Calculated results with some random noise added

approximate HSE06 gives As at a site normally held by Si and the As_Si substitutional defect side by side in zinc-blende SiGe (an ordered alloy) (remark: As_Si–As_Si can rearrange into a lower defect) a binding energy (positive if they attract) (As_Si(+1) + As_Si(+1) + e⁻ → As_Si–As_Si(+1)) of -0.05 eV.

approximate HSE06 predicts that Ca at a site normally held by Zr and one La atom in place of a host Zr atom on neighbouring sites in baddeleyite (ZrO2) (remark: the host may rearrange around Ca_Zr–La_Zr(-1); the host may rearrange around Ca_Zr(0)) has a binding energy (positive if they attract) (Ca_Zr(0) + La_Zr(-1) → Ca_Zr–La_Zr(-1)) of 0.36 eV.

approximate HSE06 predicts that Cu on Ga's site next to O on As's site in zinc-blende GaAs has a binding energy (positive if they attract) (Fermi level at mid-gap) of 1.15 eV.

approximate HSE06 gives a complex of an Al_Si substitution and substitutional carbon on the oxygen sublattice in α-quartz SiO2 (remark: Al_Si–C_O(0) has rearranged away from the named sites; Al_Si–C_O(-1) is lower with its parts further apart) a ε(0/-1) − E_V of 4.08 eV.

approximate HSE06 predicts that Mg on Al's site next to Zr on Al's site in sapphire (Al2O3) has a binding energy (positive if they attract) (Mg_Al(-1) + Zr_Al(0) → Mg_Al–Zr_Al(-1)) of -0.03 eV.

approximate HSE06 gives a carbon atom at an interstitial site beside a sulfur atom occupying a carbon site in C (Fd-3m) (remark: the host may rearrange around S_C–C_i(-1)) a stabilization energy of the pair in S_C(0) + C_i(-1) → S_C–C_i(-1) of 6.19 eV.

approximate r2SCAN predicts that Zn_i carrying total charge 0 in β-Si3N4 has a migration barrier (along [0 0 1]) of 0.26 eV.

approximate HSE06 gives H at an interstitial site and one C atom in place of a host O atom side by side in bixbyite In2O3 a fixed-charge binding energy for C_O(+2) + H_i(+1) + 4 e⁻ → C_O–H_i(-1) of 0.59 eV.

approximate HSE06 gives B on Si's site next to a vacancy of O in orthorhombic Si2N2O an energy gain upon B_Si(-1) + v_O(0) → B_Si–v_O(-1) of -0.27 eV.

approximate HSE06 gives the F_C-N_C complex in 4H-SiC (P63mc) a binding energy, neutral complex from neutral partners of 1.32 eV.

approximate HSE06 gives a nearest-neighbor pair of Zr at a Hf site and C on the O site in monoclinic HfO2 a E_B (neutral) of 0.19 eV.

approximate r2SCAN predicts that Cl_int in charge state +1 in Y3Al5O12 (Ia-3d) (garnet) has a long-range migration barrier (in all three dimensions) of 1.13 eV.

approximate r2SCAN gives the +3 state of interstitial Co in SrTiO3 (I4/mcm) (tetragonal, unpaired electrons: 2) (remark: If the spin changes on the way, to 4 unpaired electrons, the barrier in HSE06 could be as low as 1.76 eV) a long-range migration barrier (in all three dimensions) of 1.94 eV.

approximate HSE06 predicts that a complex of one Mg atom in place of a host Ga atom and a single Li atom replacing Ga at nearest-neighbour separation in wurtzite GaN (remark: the host may rearrange around Li_Ga–Mg_Ga(0)) has a transition level below conduction band (0/-1) of 2.4 eV.

approximate HSE06 predicts that Be on Ga's site next to Si on Ga's site in β-Ga2O3 has a binding energy at E_F = the host's own trapped hole's level of -0.28 eV.

approximate HSE06 predicts that Sr on the Hf sublattice with one C atom in place of a host O atom as its nearest neighbour in HfZrO4 (Pc) (an ordered alloy) (remark: C_O–Sr_Hf(+4) may not be converged; the host may rearrange around C_O(+6); C_O(+6) may not be converged; the host may rearrange around Sr_Hf(+2)) has a binding energy evaluated at the host's own trapped hole's level of 0.07 eV.

approximate HSE06 predicts that a complex of Se replacing a Si atom and a Cl_i interstitial in diamond cubic Si (Fd-3m) has a +1/0 ionization level above the VBM of 1.72 eV.

approximate HSE06 predicts that the 1NN complex of As at a site normally held by Te with the Ag-on-Cd substitution in zinc-blende CdTe (F-43m) (remark: the host may rearrange around Ag_Cd–As_Te(0)) has a charge transition level (0/-1) below the conduction band minimum of 0.88 eV.

approximate HSE06 predicts that N at a site normally held by S as a nearest neighbour of the C_S substitutional defect in 2H-WS2 (P63/mmc) has a reaction energy gain for C_S(0) + N_S(-1) → C_S–N_S(-1) of 0.76 eV.

approximate HSE06 gives substitutional oxygen on the nitrogen sublattice beside nitrogen on the boron site in bulk hexagonal BN an energy released by the reaction N_B(0) + O_N(0) → N_B–O_N(0) of 3.5 eV.

approximate HSE06 gives F on O's site in HfSiO4 (I41/amd) (remark: the host may rearrange around F_O(-1)) a transition level above valence band (+1/-1) of 5.57 eV.

approximate HSE06 predicts that Sn replacing a Ge atom beside In at a Ge site in germanium has a binding energy with the Fermi level at the conduction band's bottom of 0.05 eV.

approximate r2SCAN gives vacancy-mediated strontium diffusion in SnO2 (P42/mnm) (rutile, on Sn's site, paired with a vacancy of Sn, charge -6) (remark: The guest and the vacancy have formal charges of one sign, so they may repel, and be kept together only by the definition) an activation energy for migration (in all three dimensions) of 2.95 eV.

approximate r2SCAN gives Sn on Pt moving with a neighbouring V_Pt in Pt (fcc) a migration enthalpy (in all three dimensions) of 1.58 eV.

approximate HSE06 gives a nearest-neighbor pair of the O vacancy and Hf replacing an Y atom in C-type Y2O3 a +2/+1 ionization level above the VBM of 3.89 eV.

approximate HSE06 predicts that substitutional fluorine on the oxygen sublattice beside a fluorine atom occupying an oxygen site in rutile TiO2 (P42/mnm) (remark: sensitive to the host's soft mode) has a stabilization energy of the pair in F_O(+1) + F_O(+1) → F_O–F_O(+2) of -0.41 eV.

approximate HSE06 predicts that N substituting for O next to N in place of one O atom in wurtzite ZnO has a binding energy (Fermi level at the conduction band's bottom) of -0.48 eV.

approximate HSE06 predicts that Al on Mg's site next to N on O's site in rock-salt MgO has an energy of the +1/0 transition below the conduction band bottom of 5.03 eV.

approximate r2SCAN gives interstitial Al diffusion in BAs (F-43m) (zinc-blende, charge +1) (remark: In r2SCAN a form with the displaced host atom further from the guest, or the host further rearranged, lies up to 0.7 eV below the lowest compact form) a migration enthalpy (in all three dimensions) of 0.76 eV.

approximate HSE06 gives the 1NN complex of Te occupying one As site with a vacancy on the In sublattice in CuAu-I ordered InGaAs2 (an ordered alloy) (remark: v_In can rearrange into a lower defect) a binding energy for E_F pinned at mid-gap of 1.15 eV.

approximate r2SCAN gives Cl on the O site paired with a O vacancy in the +1 charge state in SnO (P4/nmm) (tetragonal) a kinetic barrier to long-range diffusion (within the (0 0 1) plane) of 1.24 eV.

approximate r2SCAN predicts that Sb_i with charge -1 in wurtzite BeO has a migration enthalpy (within the (0 0 1) plane) of 1.25 eV.